Surrogate-model predictions for materials that may not exist (not calculations):

Formula; Symmetry; Case; Functional; Remark; Result
amorphous SiO2/HfO2 interface modified by an oxide layer of 75 at.% Y and 25 at.% Nb on a cation basis; -; -; ML-r²SCAN; "a learned potential made the glass; this method failed a lab check; the HfO2 is largely crystalline"; threshold voltage shift ΔVth -0.284 V
CaCu2NiO5; Pnma, #62; (1 0 0) facet; ML-r²SCAN; -; work function 5.51 eV
LuOF; P4/nmm; (001) surface, from the bulk band edges; ML-r²SCAN; -; ionisation energy 7.82 eV
KN3H; P1, #1; -; ML-r²SCAN; -; r2SCAN electronic dielectric constant 2.34